Bi3O4I (P4/mmm) was studied in ML-DD-RSH-CAM with spin-orbit coupling, where its estimated band gap equals 2.0 eV.

Er(OH)Se (P3m1) was studied in ML-DFT-HSE06 (remark: 4f levels left out), where its estimated band gap equals 3.2 eV.

Rb4Pb2I3Br3Cl2 (P1) was studied in ML-DFT-HSE06, where its estimated band gap equals 3.4 eV.

Tb3NSe3 (Pnma) was studied in ML-GW (G0W0 from r²SCAN) (remark: 4f levels left out), where its estimated band gap equals 2.4 eV.

Sn15CdBi16 (Im-3m) was studied in ML-HSEsol, where its estimated band gap equals 0.0 eV.

RbNa3Pa2S6 (P-1) was studied in ML-DFT-HSE06, where its estimated band gap equals 2.0 eV.

Sc6Ta2SbTe3O25 (Pc) was studied in ML-DFT-HSE06, where its estimated band gap equals 1.4 eV.

SrCaBN2I (R3m) was studied in ML-G0W0 with spin-orbit coupling, where its estimated band gap equals 4.7 eV.

HAsTeO5 (P2_1/c) was studied in ML-evGW0, where its estimated band gap equals 6.1 eV.

Na2SrCl4 (Pbam) was studied in ML-DFT-HSE06, where its estimated band gap equals 6.4 eV.

Rb2SrGeTe4 (I-42m) was studied in ML-DFT-HSE06, where its estimated band gap equals 1.4 eV.

Within ML-DFT-HSE06, YbLa6Se8 (P2_12_12) is found to have an estimated band gap of 0.0 eV.